Calculated results with some random noise added

formula & symmetry & case & method & remark & result \\
\hline
As1 Ga1 & F-43m, #216 & diffusion of interstitial Mo, zinc-blende, q=+2, unpaired electrons: 2 & approximate DFT-r2SCAN & If the spin changes on the way, to 4 unpaired electrons, the barrier in r2SCAN could be as low as 1.17 eV; If the spin changes on the way, to 4 unpaired electrons, the barrier in HSE06 could be as low as 1.20 eV & barrier to long-range migration in three dimensions 1.57 eV \\
Ge-I & - & Sb at a substitutional site complexed with a Ge vacancy (SbGe–VGe) & approximate DFT-HSE06 & - & (−2/−1) double acceptor level above the valence band 0.51 eV \\